Approximate values: calculated results with some random noise added.

Approximate r2SCAN puts the barrier to long-range migration in three dimensions for Hf_i diffusion in scandium(III) oxide (Ia-3, bixbyite, 2+ charge state, unpaired electrons: 2) at 2.26 eV.
For N migration by the interstitial mechanism in GeO2 (P3121, α-quartz, charge +3), the approximate r2SCAN migration barrier height along [0 0 1] is about 1.2 eV.
Next is Co migration by the interstitial mechanism in InGaZnO4 (P2/m, ordered crystalline, charge +2, unpaired electrons: 3), where approximate HSE06 puts the migration barrier height along [0 1 0] at about 0.67 eV.
Entry for Na migration by the interstitial mechanism in SiO2 (P3221, α-quartz, charge +1): approximate HSE06 migration barrier height along [0 0 1] = 0.07 eV.
For the migration barrier height along [0 1 0] for Ru_i diffusion in yttrium(III) fluoride (Pnma, orthorhombic, 1+ charge state, unpaired electrons: 1), the approximate r2SCAN value is about 1.34 eV.
Applied to Mo_i diffusion in aluminium oxide (R-3c, corundum, 2+ charge state, unpaired electrons: 2) (remark: 1 of the search's elastic bands or relaxations gave no result, which could hide a lower path), approximate r2SCAN gives the migration barrier height along [0 0 1] as about 3.67 eV.
Using approximate HSE06, we find that the migration barrier within the (0 0 1) plane for Mo_i diffusion in zinc monoxide (4+ charge state, unpaired electrons: 2) (remark: In r2SCAN a form with the displaced host atom further from the guest, or the host further rearranged, lies up to 0.8 eV below the lowest compact form) is about 1.8 eV.
Turning to O_i diffusion in zirconium(III) nitride (Fm-3m, rock-salt), the approximate r2SCAN barrier to long-range migration in three dimensions amounts to about 2.9 eV.
Here the barrier to long-range migration in three dimensions for O migration by the interstitial mechanism in TaC (Fm-3m, rock-salt) is given by approximate r2SCAN as 0.7 eV.
Based on approximate HSE06, the barrier to long-range migration in three dimensions for Hf migration by the interstitial mechanism in Si (Fd-3m, diamond-cubic, charge 0, unpaired electrons: 2) (remark: If the spin changes on the way, to 0 unpaired electrons, the barrier in HSE06 could be as low as 2.17 eV) is estimated at 2.66 eV.
The value we adopt for the approximate r2SCAN migration barrier height along [0 0 1] of Al migration by the vacancy mechanism in ZrO2 (P21/c, monoclinic, on Zr's site, paired with a vacancy of Zr, charge -5) (remark: The guest and the vacancy have formal charges of one sign, so they may repel, and be kept together only by the definition) is about 1.70 eV.
For Zn_i diffusion in aluminium oxide (C2/m, θ-phase, 2+ charge state), we find the approximate HSE06 migration barrier height along [0 1 0] to be about 0.86 eV.
[approximate r2SCAN] The migration barrier within the (0 0 1) plane for Ca migration by the interstitial mechanism in BeO (P63mc, wurtzite, charge +2) (remark: r2SCAN's barrier changed by +0.30 eV from the smaller supercell to the larger, so it may not be converged in the cell's size) is 1.28 eV.
